- interface of Sr0.5Pb0.5Zr0.5Sn0.5O3 with PbHfxTi1−xO3 (x = 0.5), strained to KNb0.5Sb0.5O3 (001): an ML model of a dielectric-dependent hybrid with spin–orbit coupling (remark: this method failed a lab check) electron barrier from the first layer into the second -0.74 eV
- a-Nb0.62Mg0.21P0.17O2.185: ML-r²SCAN+rVV10 (remark: a learned potential made the glass) Young's modulus 71 GPa
- AtLi7N2 (R3m): ML-HSE06 with spin-orbit coupling where it matters, over all directions mean electron effective mass 0.32 m_e
- C7H13InO2 (P21): ML-r²SCAN static dielectric constant 4.12
- Li4Sn2Te5 (R-3m): ML-r²SCAN+rVV10 bulk modulus 29.7 GPa
- Ccce AuSn4(010) on I41/amd BaCu2O2(112): ML-r²SCAN+rVV10 with HSE06 band edges (remark: this method failed a lab check) electron barrier 1.11 eV
- MgMnNi4 (310) (F-43m): ML-RPBE adsorption energy of N by RPBE -0.34 eV
- Ge2MnS3Se (P1), absolute temperature 300 K: ML-r²SCAN isotopically pure lattice thermal conductivity 2.44 W/(m K)